Properties predicted by machine learning for known or invented materials.

With ML-DFT (r2SCAN), we obtain for Ti2V13Ga (space group Amm2) an ω_p of 2.26 eV. Calculations on ScMoN2 (space group Pnma) with ML-DFT (r2SCAN) yield an ω_p of 1.74 eV. With ML-DFT (r2SCAN), we obtain for NbMnSi2 (space group P4/mmm) an ω_p of 4.07 eV. With ML-DFT (r2SCAN), we obtain for CaCoRuB2 (space group I-4m2) an ω_p of 3.48 eV. With ML-DFT (r2SCAN), we obtain for Sc5MgAg4 (space group P4/mmm) an ω_p of 4.25 eV. Calculations on Pd6Ga5 (space group P-1) with ML-DFT (r2SCAN) yield an ω_p of 4.39 eV. Calculations on Ag4Bi3 (space group Immm) with ML-DFT (r2SCAN) yield an unscreened plasma frequency ω_p from the r²SCAN functional of 5.96 eV. Calculations on Mg3IrPd2 (space group Cmmm) with ML-DFT (r2SCAN) yield an ω_p of 5.25 eV. Calculations on ScTi4Rh5 (space group P4/mmm) with ML-DFT (r2SCAN) yield an ω_p of 4.28 eV. Calculations on YTi4Ga3As12Pd3Au (space group Cmmm) with ML-DFT (r2SCAN) yield an ω_p of 2.75 eV. With ML-r2SCAN, from the Fermi surface, we obtain for Ta10Nb6Cr14W2C19 (space group P4/mmm) a mean plasma frequency of 2.65 eV. Calculations on TaPt6Cu5 (space group Cmmm) with ML-DFT (r2SCAN) yield an ω_p of 4.82 eV. With ML-DFT (r2SCAN), we obtain for Ca3Si2 (space group P4/mbm) an ω_p of 2.45 eV. With ML-DFT (r2SCAN), we obtain for La5Sn2Sb (space group I4/mcm) an ω_p of 1.75 eV. Calculations on Pa2IrCu3 (space group P-4m2) with ML-r2SCAN, from the Fermi surface yield a mean plasma frequency of 2.81 eV. With ML-DFT (r2SCAN), we obtain for Y2Os3Si5 (space group P4/mnc) an ω_p of 1.63 eV.